A fitted model's guesses for possibly hypothetical materials (not first-principles results).

When WAgO$_3$ (Fd-3m) is calculated with ML-r²SCAN, the volume-specific absorption cross-section σ$_{abs}$/V of a small sphere in H₂O (400–700 nm) is 13.8 μm²/μm³.

We ran ML-r²SCAN on Ga$_2$PdNi (P4/mmm) and found that its magnetic moment per atom is 0.000 μB/atom.

We ran ML-r²SCAN+D4 on RuNb$_2$Se$_2$ (P-3m1) and found that its mean atomic volume is 20.3 Å³ per atom.

We ran ML-r²SCAN on HfCaN$_2$ (Pnma) and found that its predicted volume deformation potential of the band gap a$_V$ is 2.31 eV.

When La10V2Ir5Pt8 (P-1) is calculated with ML-r²SCAN+rVV10, the mean atomic volume is 22.8 Å³ per atom.

We ran ML-r²SCAN on Ca$_2$Ba$_2$Sb$_2$O (Pbam) and found that its magnetic moment per atom is 0.000 μB/atom.

We ran ML-r²SCAN on SrCe2Zn3PPd13 (C2/m) and found that its mean atomic volume is 17.2 Å³ per atom.

We ran ML-r²SCAN+rVV10 on AuRb$_4$Se$_6$S$_4$ (P-6m2) and found that its Young's modulus is 20.0 GPa.